Machine-learning estimates, not calculations

ML-predicted DFT-HSE06 predicts that the P–Cu complex (P<sub>Si</sub>–Cu<sub>i</sub>) in alpha-quartz SiO<sub>2</sub> (space group P3<sub>2</sub>21) has an E<sub>bind</sub> for E<sub>F</sub> at the VBM (positive = bound) of -2.03 eV.

ML-estimated DFT-HSE06 gives the Sn–vacancy complex (Sn<sub>Al</sub>–Va<sub>O</sub>) in alpha-Al<sub>2</sub>O<sub>3</sub> an E<sub>bind</sub> for Sn<sub>Al</sub>[+] + Va<sub>O</sub>[2+] → (Sn<sub>Al</sub>–Va<sub>O</sub>)[3+] (positive = bound) of -0.83 eV.

ML-predicted DFT-HSE06 predicts that the Cl–Cu complex (Cl<sub>O</sub>–Cu<sub>i</sub>) in alpha-SnO (space group P4/nmm) has an E<sub>bind</sub> for E<sub>F</sub> at the CBM (positive = bound) of -0.16 eV.

ML-predicted DFT-HSE06 predicts that the As–Zr complex (As<sub>N</sub>–Zr<sub>Si</sub>) in β-Si<sub>3</sub>N<sub>4</sub> (space group P6<sub>3</sub>/m) has an E<sub>bind</sub> for neutral pair from neutral constituents (positive = bound) of -0.04 eV.

surrogate DFT-HSE06 gives the In–P complex (In<sub>Hf</sub>–P<sub>Hf</sub>) in monoclinic HfO<sub>2</sub> an E<sub>bind</sub> for In<sub>Hf</sub>[-] + P<sub>Hf</sub>[3-] → (In<sub>Hf</sub>–P<sub>Hf</sub>)[4-] (positive = bound) of -0.31 eV.

ML-estimated DFT-HSE06 predicts that Ti on La's site next to interstitial Cl in hexagonal La2O3 (space group P-3m1) has an E<sub>bind</sub> for Ti<sub>La</sub>[+] + Cl<sub>i</sub>[-] → (Ti<sub>La</sub>–Cl<sub>i</sub>)[0] (positive = bound) of 0.97 eV.

ML-estimated DFT-HSE06 predicts that the I–Mg complex (I<sub>O</sub>–Mg<sub>In</sub>) in cubic In<sub>2</sub>O<sub>3</sub> has an E<sub>bind</sub> for I<sub>O</sub>[2+] + Mg<sub>In</sub>[0] → (I<sub>O</sub>–Mg<sub>In</sub>)[2+] (positive = bound) of 2.05 eV.

ML-DFT-HSE06 gives the As–Ga complex (As<sub>O</sub>–Ga<sub>Zn</sub>) in wurtzite ZnO (space group P6<sub>3</sub>mc) an E<sub>bind</sub> for neutral pair from neutral constituents (positive = bound) of 1.88 eV.